Read every value below as a machine-learned estimate of what the stated method would give, not as a calculation or measurement. Some random noise has been added.

Note that the ML-DFT (r2SCAN) segregation energy per atom (most stable interface position minus a position inside the semiconductor) for tin substituting for Si at the interface that Si(001) forms with VN (rock salt) (remark: an idealized interface) is -0.3 eV.
The value we adopt for the ML-DFT (r2SCAN) segregation energy (negative when the best interface site is more stable than a site inside the semiconductor) of a substitutional aluminum atom at an interface site in the Mo3Ge/Ge(001) stack (remark: an idealized interface) is about -0.5 eV.
ML-DFT (r2SCAN) | substitutional beryllium on the Si site sitting between the YGe (CrB type) film and the Si(111) surface (remark: an idealized interface) | segregation energy per dopant atom | -1.57 eV
Next is the copper interstitial at the junction of Pd and Si(110) (remark: an idealized interface), where ML-DFT (r2SCAN) puts the segregation energy (negative when the best interface site is more stable than a site inside the semiconductor) at -1.3 eV.
The ML-DFT (r2SCAN) value of the energy of segregation (dopant at the optimal interface site minus dopant in the semiconductor) for interstitial titanium in the interfacial region of HfGe2/Si(110) (remark: an idealized interface) is -1.7 eV.
The ML-DFT (r2SCAN) prediction for the bulk-to-interface transfer energy (dopant energy at the best interface site minus that in the semiconductor) of the Fe_i defect at the interface of Si(110) with an overlayer of Hf4CuSi4 (relaxed from COD 7213544) (remark: an idealized interface) is -2.4 eV.
Evaluating the best-site segregation energy (interface minus semiconductor interior) for one sulfur atom in an interstitial position in the interfacial region of YGa2/Si(001) (remark: an idealized interface) with ML-DFT (r2SCAN) gives -4.65 eV.
For LaGe on SiGe(001) with the molybdenum interstitial at the interface (remark: an idealized interface), the ML-DFT (r2SCAN) segregation energy (energy change on moving the dopant from inside the semiconductor to its most stable interface site) is -1.1 eV.
Property: interfacial segregation energy; system: gallium at a site normally held by Si at the boundary between Si(111) and a film of TiGe2 (remark: an idealized interface); ML-DFT (r2SCAN) value: -1.0 eV.
For gallium on the Si sublattice at the interface of Si(110) with an overlayer of Zn (remark: an idealized interface), the segregation energy (energy change on moving the dopant from inside the semiconductor to its most stable interface site) expected from ML-DFT (r2SCAN) is -1.0 eV.
Question: For the Hf3Ge2/Ge(110) heterointerface hosting one scandium atom in an interstitial position (remark: an idealized interface), what is the segregation energy (best interface site versus semiconductor bulk, negative values favour pile-up) in ML-DFT (r2SCAN)? Answer: about -2.6 eV.
What does ML-DFT (r2SCAN) give for the dopant segregation energy (positive if the dopant prefers the semiconductor interior to every interface site) of magnesium occupying one Ge site at the junction of V (bcc) and Ge(001) (remark: an idealized interface)? about -1.9 eV.
Evaluating the interfacial segregation energy for gallium at a site normally held by Si sitting between the Na film and the SiGe(110) surface (remark: an idealized interface) with ML-DFT (r2SCAN) gives -0.2 eV.
